# Values estimated by a neural network for known or invented materials (not simulated directly)

| formula | symmetry | functional | onset of direct absorption at 10 per μm [eV] |
|---|---|---|---|
| monoclinic Ag1 Br8 Co2 Cs1 K1 Tl1 | C2/m | ML-r2SCAN+U+rVV10 shifted to the HSE06 gap | 3.91 |
| tetragonal Cs1 Na2 Rb1 Se2 | P4mm | ML-r2SCAN+rVV10 shifted to the HSE06 gap | 3.93 |
| triclinic As1 Cl1 F8 | P-1 | ML-r2SCAN+rVV10 shifted to the HSE06 gap | 6.64 |
| orthorhombic Cu1 Fe1 N1 O5 | Pnma | ML-r2SCAN+U shifted to the HSE06 gap | 3.71 |
| cubic Cl7 Cs2 P1 | Fm-3m | ML-r2SCAN+rVV10 shifted to the HSE06 gap | 3.33 |
| RbSc3O5 | R32 | ML-r2SCAN shifted to the HSE06 gap | 6.14 |
| orthorhombic Ge2 S1 Sn1 Te2 | Cmc2$_1$ | ML-r2SCAN+rVV10 shifted to the HSE06 gap | 1.69 |
| triclinic Br24 K5 Mg2 Pa3 | P-1 | ML-r2SCAN+rVV10 shifted to the HSE06 gap | 3.77 |
| monoclinic Cs3 Fe2 Mn2 O10 Sn1 | P2/c | ML-r2SCAN+U shifted to the HSE06 gap | 3.77 |
| monoclinic La3 O12 Sc4 Tb1 | Pm | ML-r2SCAN shifted to the HSE06 gap | 6.41 |
| LuHfO3 | Cc | ML-r2SCAN+U shifted to the HSE06 gap | 2.03 |
| tetragonal MnSiN$_2$ (manganese silicon nitride) | I-42d | ML-r2SCAN shifted to the HSE06 gap | 4.42 |
| C22H32N2NiO10 | P1 | ML-r2SCAN+rVV10 shifted to the HSE06 gap | 5.94 |
| monoclinic B1 H1 K1 O9 P2 V1 | P2$_1$ | ML-r2SCAN+U shifted to the HSE06 gap | 5.40 |
| Na2CdGeCl6 | P-1 | ML-r2SCAN+U+rVV10 shifted to the HSE06 gap | 4.41 |
| orthorhombic O8 P2 Rb1 Sb1 | Pnma | ML-r2SCAN shifted to the HSE06 gap | 6.26 |
| RaAs9S14 | Ima2 | ML-r2SCAN+rVV10 shifted to the HSE06 gap | 2.49 |
| tetragonal Ba3 Mn1 S5 | I4/mcm | ML-r2SCAN+U shifted to the HSE06 gap | 1.40 |
| rhombohedral Al3 F18 K2 Rb7 | R-3 | ML-r2SCAN shifted to the HSE06 gap | 9.94 |
| monoclinic ordered RbTe$_{0.5}$S$_{1.5}$ | P2$_1$/c | ML-r2SCAN+rVV10 shifted to the HSE06 gap | 3.58 |
| monoclinic Ba1 Bi2 O4 | P2$_1$/c | ML-r2SCAN shifted to the HSE06 gap | 3.92 |
| tetragonal Np2 O7 Rb2 Sr1 | I4/mmm | ML-r2SCAN shifted to the HSE06 gap | 4.10 |
| monoclinic GaBr$_2$ (gallium dibromide) | C2/m | ML-r2SCAN+rVV10 shifted to the HSE06 gap | 4.14 |
| monoclinic Mn2 Pa1 Rb3 Se6 | C2/m | ML-r2SCAN+rVV10 shifted to the HSE06 gap | 2.90 |